formula & space group & method & result \\
\hline
Pt3Zn12Sb & P4/mmm & ML-r2SCAN & average interband contribution to Im(ε) in the 800–2500 nm range 49.8 \\
PdCuInMg8 & C2/m & ML-r2SCAN & vl 4.90 km s⁻¹ \\
Ra2CrO4 & P21/c & ML-r2SCAN+U and HSE06 & R (below Eg) 0.103 \\
NbInMg2N4 & Pmn2_1 & ML-r2SCAN & polaronic electron mass 0.56 m₀ \\
TbSbO4 & I41/amd & ML-r2SCAN & mean longitudinal optical phonon energy 58.4 meV \\
Zr2Co2Tb & I4/mmm & ML-r2SCAN & Im ε_inter at ħω = 5 eV 8.36 \\
Ga5Pd2Mg5 & C2/m & ML-r2SCAN & visible light transmittance of a 10 nm film 19.1 % \\
RhAuSc2 & Fm-3m & ML-r2SCAN & Im ε_inter at ħω = 0.75 eV 17.5 \\